melt-quenched amorphous (ZrO2)0.367(BaO)0.327(SiO2)0.286(Y2O3)0.02 / ML-r2SCAN+rVV10 (remark: a learned potential made the glass) / gravimetric density: 4.6 g cm⁻³